Properties predicted by machine learning for materials that may not exist.

ML-r²SCAN+rVV10 gives CaAgBiSe<sub>3</sub> (1 0 -1) [P2<sub>1</sub>/m] an IP of 4.37 eV.
ML-r²SCAN+rVV10 gives Cs<sub>2</sub>TaNiSe<sub>4</sub> (1 0 0) [C2/c] an IP of 3.63 eV.